Compound  Method  Remark  Valence offset (film less substrate) [eV]
BaSnO3(100) [Pm-3m] with a RbErO2(0001) [R-3m] overlayer  ML-r2SCAN+rVV10 with HSE06 band edges  4f levels left out  1.96